Surrogate-model predictions

crystal  method  work of separation per unit area [J/m²]
hexagonal Ru(0001) on a cubic ScPd3(100) substrate  ML-r2SCAN+rVV10  4.22
orthorhombic PtGeSe(010) on an anti-bixbyite Mg3P2(100) substrate  ML-r2SCAN+rVV10  0.9